Estimates from a network trained on simulations for known or invented materials (not calculations)

LaY2Sr2 (Imm2); ML-r2SCAN+rVV10; 700–1350 nm absorption cross section per volume of a sphere in water in the small-particle limit 6.40 μm²/μm³
MgGeAs (P-1); ML-DFT (r2SCAN); 700–1350 nm absorption cross section per volume of a sphere in water in the small-particle limit 2.52 μm²/μm³